1. Ir$_2$B (Pnnm, orthorhombic), migration of the Ir interstitial, path: the easiest: ML-r²SCAN on a learned potential's paths E$_m$ 0.9 eV